# Surrogate-model predictions

[ML-r2SCAN+U] ferric arsenate (FeAsO4) in Cmcm, No. 63, (111) surface, from the bulk band edges: valence band maximum below the vacuum level = 8.33 eV
[ML-QSGW] K2MgTiSe4 (potassium magnesium titanium selenide) in I-42m, No. 121: estimated band gap = 4.09 eV
[ML-r2SCAN+rVV10] amorphous 48.3WO3·39.3SiO2·12.4In2O3 (remark: a learned potential made the glass): density (d) = 4.76 g/cm³
[ML-r²SCAN] KNbOBr4 in C2, No. 5: directionally averaged lattice thermal conductivity κl at room temperature for a monoisotopic composition (Peierls–Boltzmann equation, r2SCAN) = 0.93 W/(m K)